Estimates, from a fitted model

Columns: ML-estimated highest phonon frequency [cm⁻¹]; ML-estimated thermal conductivity [W/(m K)]; ML-estimated Debye temperature [K]; ML-estimated rigidity modulus [GPa]
Ca$_{4}$SiO$_{4}$ = 670, 3.1, 551, 57
Cs2Rb4Fe2O5 = 570, 0.9, 192, 11.8
HN$_{3}$ = 3600, 3.2, 270, 6.0
Yb$_{2}$MnBeO$_{6}$ = 760, 3.7, 493, 90
Pr$_{3}$Ta$_{6}$Al$_{3}$GaC$_{4}$ = 670, 13, 354, 92
LaS6SbTi = 410, 1.0, 268, 22.1
Hf$_{3}$SiN (Cmcm) = 540, 16, 352, 111
MnNa(SO$_{4}$)$_{2}$ = 1300, 2.6, 400, 25.9
Tm$_{3}$AlS$_{6}$ = 430, 1.8, 291, 34.0
NiGeO$_{3}$ = 740, 10, 607, 95
NbSO = 640, 4.5, 348, 48.5
HNd2NbO6 = 1500, 1.5, 398, 56
CsAuGa$_{2}$ = 210, 9, 149, 13.6
Ca5P6Sn2 (Pbam) = 350, 1.9, 360, 34.9
AuAsO4 = 890, 7.0, 201, 15.1
ErTiSb = 220, 7.9, 246, 39.3
cadmium metaborate = 1300, 6.7, 555, 64
K3ReH10 = 1900, 2.0, 267, 9.8
Na$_{2}$MnV$_{2}$Se$_{7}$ = 360, 1.0, 171, 9.7
Zn$_{2}$SiS$_{4}$ = 540, 3.1, 340, 28.1
ScGeN$_{2}$ = 740, 19, 578, 96
TiSi$_{1.33}$Ga$_{0.97}$Al$_{0.03}$ (F-43m) = 430, 19, 523, 85
CsH$_{3}$Se$_{2}$ = 2500, 1.3, 124, 4.42
NiSe$_{0.55}$S$_{1.45}$ = 450, 4.1, 368, 50
H$_{2}$Cu(MoO$_{4}$)$_{2}$ = 2000, 2.2, 341, 25.5
Li$_{9}$HfSb$_{3}$Se$_{9}$S$_{2}$ = 390, 0.64, 228, 16.2
HoCeGe = 180, 2.5, 224, 34.3
Er$_{2}$PtC$_{2}$ = 960, 13, 301, 60
Ta3Br8 = 280, 1.4, 149, 12.6
Rb2PtI4 = 180, 0.67, 104, 5.5
NaGe$_{2}$Sb$_{2}$ (R-3m) = 230, 4.8, 204, 16.5
CeTb$_{2}$ = 140, 7.1, 142, 16.9